crystal & method & barrier height Φ_Bn [eV] \\
\hline
baddeleyite-type HfO2(001) with a Pt3Sn(111) overlayer & ML-r2SCAN+rVV10 with HSE06 band edges & 2.17 \\
Al-ended LiAlO2(101) with a Pd(001) overlayer & ML-r2SCAN+rVV10 with HSE06 band edges & 3.73 \\
Sr(111) on Sr-ended SrZrO3(010) (orthorhombic perovskite structure) & ML-r2SCAN+rVV10 with HSE06 band edges & 0.70 \\
Ta(110) on Si2N2O(110) (sinoite structure) & ML-r2SCAN+rVV10 with HSE06 band edges & 3.62 \\